bilayer Hg2Al2Se5; ML-r²SCAN+rVV10 (remark: this method failed a lab check); work of separation: 0.29 J/m²
Ca0.5Ba0.5HfO3/Pb0.5Ba0.5HfO3 heterostructure (substrate: K0.5Na0.5TaO3(001)); an ML model of a dielectric-dependent hybrid + spin-orbit coupling (remark: this method failed a lab check); band offset CBM(second layer) − CBM(first layer): -1.2 eV
BiMnO4 (P2/c); ML-r²SCAN; predicted band gap: 0.0 eV
glassy Ge17As32Se17S34; ML-r²SCAN+rVV10 (remark: a learned potential made the glass); Young's modulus E: 18 GPa
R-3m TlErS2(0001) on Pm-3m BaSnO3(110); ML-r²SCAN+rVV10 with HSE06 band edges (remark: 4f levels left out); band offset VBM(film) − VBM(substrate): 3.1 eV
CsLiHgS2 (C2/m); ML-HSE06; predicted band gap: 2.4 eV
W7Ru6B8 (P6/m), (32-50) surface plane; ML-r²SCAN; work function Φ: 4.8 eV
HfSn2O6 (P321), (01-11) surface plane; ML-r²SCAN; surface formation energy: 1.5 J/m²
HgCd2Te2Se (Cmc21), Cl_Te, at the chemical potential limit most favorable to the defect; ML-r²SCAN+rVV10 with HSE06 band edges (remark: further charges may be stable); defect formation energy at mid-gap: 0.4 eV
Sr3Mg2P5Pd5 (P21/c); ML-r²SCAN+rVV10 (remark: without LO-TO splitting); highest-frequency Γ mode without LO–TO splitting: 365 cm⁻¹
glassy Sb54S46; ML-r²SCAN+D3 (remark: a learned potential made the glass); formation energy E_f: -0.1 eV/atom
K2SrNpS4 (P2/m), at 300 kelvin; ML-r²SCAN+rVV10; isotopically pure κph: 4 W/m·K
rhombohedral LaCuO3(01-12)/tetragonal Sr4As2O(001) interface; ML-r²SCAN+rVV10 (remark: this method failed a lab check); work of separation: 2.9 J/m²
glassy Si0.53La0.47O1.074N0.46; ML-r²SCAN (remark: a learned potential made the glass); formation energy E_f: -2.7 eV/atom
Hg5Mo30Se24S16 (P-3m1), (0001) surface; ML-r²SCAN; DFT-r2SCAN adsorption energy of atomic oxygen: 2.1 eV
amorphous Hf46Fe34Ta20 oxide; ML-r²SCAN (remark: a learned potential made the glass); low-frequency dielectric constant: 18
rhombohedral KErTe2(0001)/trigonal TiS2(0001) interface; ML-r²SCAN+rVV10 (remark: this method failed a lab check); work of separation: 0.5 J/m²
Rh5Ru2O12 (C2/m); ML-r²SCAN; enthalpy of formation: -1.0 eV/atom
Ba3CaCO6 (R3); ML-r²SCAN; predicted band gap: 3.8 eV
YMoN3 (Pmc21); ML-r²SCANh (remark: without LO-TO splitting); highest-frequency Γ mode without LO–TO splitting: 971 cm⁻¹
NaIn(CO3)(SeO3) (R3); ML-r²SCAN+U; modulus of rigidity: 26 GPa
CrMo4O15 (Cm); ML-r²SCAN+rVV10; hole effective mass: 5 m0
Cu2Sb (P-3m1), (10-10) surface plane; an ML model of the study of adsorption in HSE06 (starting from r²SCAN's structures); HSE06 adsorption energy of OH: 0.6 eV
glassy W52Si43Te5; ML-r²SCAN+rVV10 (remark: a learned potential made the glass); Young's modulus E: 188 GPa